{"compound": "NbO2F", "space_group": "Cc", "method": "ML-r2SCAN", "phonon contribution to the Helmholtz free energy (T = 200 K) [meV per atom]": 51.2}
{"compound": "K2V2As2O11", "space_group": "C2/m", "method": "ML-r2SCAN", "phonon contribution to the Helmholtz free energy (T = 200 K) [meV per atom]": 60.3}
{"compound": "CoNi", "space_group": "P2_13", "method": "ML-r2SCAN", "phonon contribution to the Helmholtz free energy (T = 200 K) [meV per atom]": 20.6}
{"compound": "Hf3Pd", "space_group": "Pm-3m", "method": "ML-r2SCAN", "phonon contribution to the Helmholtz free energy (T = 200 K) [meV per atom]": -16.3}
{"compound": "PTe", "space_group": "P-1", "method": "ML-r²SCAN+rVV10", "phonon contribution to the Helmholtz free energy (T = 200 K) [meV per atom]": 1.3}
{"compound": "HoSnO2", "space_group": "R-3m", "method": "ML-r2SCAN", "phonon contribution to the Helmholtz free energy (T = 200 K) [meV per atom]": 27.6}
{"compound": "Mg2ZnGa3GeP9", "space_group": "P2_1", "method": "ML-r²SCAN+rVV10", "phonon contribution to the Helmholtz free energy (T = 200 K) [meV per atom]": 31.9}
{"compound": "Zn2GeO4", "space_group": "Cc", "method": "ML-r2SCAN", "phonon contribution to the Helmholtz free energy (T = 200 K) [meV per atom]": 55.1}
{"compound": "Gd10Lu3Sc3O24", "space_group": "P-1", "method": "ML-r2SCAN", "phonon contribution to the Helmholtz free energy (T = 200 K) [meV per atom]": 44.7}
{"compound": "YFe2Ir2", "space_group": "Cmm2", "method": "ML-r2SCAN", "phonon contribution to the Helmholtz free energy (T = 200 K) [meV per atom]": 2.5}
{"compound": "Ge4H12N2O2Zn", "space_group": "C2/c", "method": "ML-r²SCAN+rVV10", "phonon contribution to the Helmholtz free energy (T = 200 K) [meV per atom]": 169.4}
{"compound": "YRhSi2", "space_group": "Cmcm", "method": "ML-r2SCAN", "phonon contribution to the Helmholtz free energy (T = 200 K) [meV per atom]": 21.0}
{"compound": "BaMg2Ti2O7", "space_group": "Imm2", "method": "ML-r2SCAN", "phonon contribution to the Helmholtz free energy (T = 200 K) [meV per atom]": 58.0}
{"compound": "Cd2Fe(CN)6", "space_group": "P1", "method": "ML-r2SCAN", "phonon contribution to the Helmholtz free energy (T = 200 K) [meV per atom]": 91.1}
{"compound": "Ba3MgSi2O8", "space_group": "C2/c", "method": "ML-r2SCAN", "phonon contribution to the Helmholtz free energy (T = 200 K) [meV per atom]": 56.3}
{"compound": "AgInSn2SiN4", "space_group": "P2_1/c", "method": "ML-r²SCAN+rVV10", "phonon contribution to the Helmholtz free energy (T = 200 K) [meV per atom]": 47.4}
{"compound": "Y2Cr3O12", "space_group": "C222", "method": "ML-r2SCAN", "phonon contribution to the Helmholtz free energy (T = 200 K) [meV per atom]": 63.2}
{"compound": "VO(S2O7)(SO4)", "space_group": "P-1", "method": "ML-r²SCAN+rVV10", "phonon contribution to the Helmholtz free energy (T = 200 K) [meV per atom]": 84.2}
{"compound": "Sr5MgTe6", "space_group": "C2/m", "method": "ML-r²SCAN+rVV10", "phonon contribution to the Helmholtz free energy (T = 200 K) [meV per atom]": -19.7}
{"compound": "CaZnCdTcF10", "space_group": "R3m", "method": "ML-r2SCAN", "phonon contribution to the Helmholtz free energy (T = 200 K) [meV per atom]": 31.4}
{"compound": "Ag3SbS3", "space_group": "R3c", "method": "ML-r2SCAN", "phonon contribution to the Helmholtz free energy (T = 200 K) [meV per atom]": -10.6}
{"compound": "CaFe3O6", "space_group": "P4/n", "method": "ML-r2SCAN", "phonon contribution to the Helmholtz free energy (T = 200 K) [meV per atom]": 57.1}
{"compound": "Sr2CoWO6", "space_group": "C2/m", "method": "ML-r²SCAN+U", "phonon contribution to the Helmholtz free energy (T = 200 K) [meV per atom]": 44.7}
{"compound": "Fr2Al6Pt3Se9S4", "space_group": "Cm", "method": "ML-r²SCAN+rVV10", "phonon contribution to the Helmholtz free energy (T = 200 K) [meV per atom]": 9.3}